Surrogate-model predictions

| Crystal | Method | Remark | Work of separation [J/m²] |
|---|---|---|---|
| Pm-3m YPt3(100) on I4/mcm SrS2(112) | ML-predicted r²SCAN+rVV10 | this method failed a lab check: work of separation | 1.8 |
| Cu(111) on OsB2(210) (ruthenium diboride structure) | ML-predicted r²SCAN+rVV10 | this method has passed no lab check, and failed one on pairs that react | 3.17 |
| Pnma Ca₃SiO(100)/P3₂21 SiO₂(101̄1) stack | ML-predicted r²SCAN+rVV10 | - | 2.33 |
| Pm3̄n Mo₃Si(110)/R3̄c Al₂O₃(011̄2) stack | ML-predicted r²SCAN+rVV10 | this method failed a lab check: work of separation | 1.99 |